These calculated values have been blurred a little, so none is exact

We ran approximate HSE06 on Ca migration by the interstitial mechanism in GaN (P63mc) (wurtzite, charge +2) and found that its energy barrier for diffusion (excluding formation) (within the (0 0 1) plane) is 1.32 eV.
When Ru_i with charge +2 in wurtzite ZnO is calculated with approximate r2SCAN (remark: At the highest saddle the closed shell isn't the lowest electronic state; If the spin changes on the way, to 4 unpaired electrons, the barrier in r2SCAN in the smaller cell could be as low as 1.13 eV; If the spin changes on the way, to 2 unpaired electrons, the barrier in r2SCAN could be as low as 1.01 eV; If the spin changes on the way, to 2 unpaired electrons, the barrier in HSE06 could be as low as 1.35 eV), the migration barrier (within the (0 0 1) plane) is 1.88 eV.
We ran approximate r2SCAN on Br interstitial with charge -1 in bulk 2H-WSe2 (remark: r2SCAN's barrier changed by -0.36 eV from the smaller supercell to the larger, so it may not be converged in the cell's size) and found that its long-range migration barrier (within the (0 0 1) plane) is 1.41 eV.
When Pt migration by the interstitial mechanism in LaAlO3 (R-3c) (rhombohedral, charge +2) is calculated with approximate r2SCAN, the long-range migration barrier (in all three dimensions) is 3.2 eV.
We ran approximate r2SCAN on Zn migration by the vacancy mechanism in Mo (Im-3m) (bcc, on Mo's site, paired with a vacancy of Mo) and found that its kinetic barrier to long-range diffusion (in all three dimensions) is 1.37 eV.
We ran approximate r2SCAN on Si(i), q = +2 in ZnTe (zinc-blende) and found that its migration enthalpy (in all three dimensions) is 0.98 eV.
When W(i) in the 0 charge state in zinc-blende GaP is calculated with approximate HSE06 (remark: If the spin changes on the way, to 2 unpaired electrons, the barrier in r2SCAN in the smaller cell could be as low as 2.00 eV; If the spin changes on the way, to 4 unpaired electrons, the barrier in r2SCAN could be as low as 1.76 eV; If the spin changes on the way, to 4 unpaired electrons, the barrier in HSE06 could be as low as 1.84 eV), the migration barrier (in all three dimensions) is 2.54 eV.
When the interstitial Sn atom in charge state 0 in Si (Fd-3m) (diamond-cubic) is calculated with approximate HSE06 (remark: In r2SCAN a form with the displaced host atom further from the guest, or the host further rearranged, lies up to 0.1 eV below the lowest compact form), the migration barrier (in all three dimensions) is 0.75 eV.
We ran approximate r2SCAN on Ni migration by the vacancy mechanism in ZrN (Fm-3m) (rock-salt, on Zr's site, paired with a vacancy of Zr) and found that its long-range migration barrier (in all three dimensions) is 2.35 eV.
We ran approximate HSE06 on the interstitial Sn atom [+2] in C (diamond-cubic) (remark: r2SCAN's barrier changed by -0.55 eV from the smaller supercell to the larger, so it may not be converged in the cell's size; In r2SCAN a form with the displaced host atom further from the guest, or the host further rearranged, lies up to 0.5 eV below the lowest compact form) and found that its migration barrier (in all three dimensions) is 4.34 eV.
When interstitially diffusing Mg, q = +2 in Hf0.5Zr0.5O2 in hafnia's polar orthorhombic form, with Hf and Zr in alternate (001) planes is calculated with approximate HSE06, the kinetic barrier to long-range diffusion (along [1 0 0]) is 2.65 eV.
We ran approximate HSE06 on Ru(i)(+1) in YF3 (orthorhombic, unpaired electrons: 1) and found that its migration barrier (along [0 1 0]) is 1.67 eV.
We ran approximate r2SCAN on vacancy-mediated Nb_Al (V_Al partner) in fcc Al and found that its diffusion barrier (in all three dimensions) is 1.75 eV.
We ran approximate r2SCAN on the +2 state of the Ni interstitial in HfO2 (Pca21) (polar orthorhombic, unpaired electrons: 2) and found that its long-range migration barrier (along [0 0 1]) is 1.63 eV.
We ran approximate r2SCAN on Br atom at an interstitial site with charge -1 in AlAs (F-43m) (zinc-blende) and found that its kinetic barrier to long-range diffusion (in all three dimensions) is 0.48 eV.
When W_i, q = +6 in La2O3 (P-3m1) (hexagonal) is calculated with approximate r2SCAN, the migration enthalpy (within the (0 0 1) plane) is 2.16 eV.